# Output of a DFT surrogate for materials that may not exist (not first-principles results)

[ML-r2SCAN] cubic YTiRu2 in Fm-3m, (110)-oriented surface: E_ads of H2O (r2SCAN) = -0.94 eV
[ML-r2SCAN] rhombohedral Ca2YSi2Sn2Pt12 in R-3m: rigidity modulus = 62 GPa